{"compound": "(104)-oriented Ca15OsO16 surface", "space_group": "P4/mmm", "method": "ML-DFT-r2SCAN", "adsorption energy of H by r2SCAN [eV]": -0.61}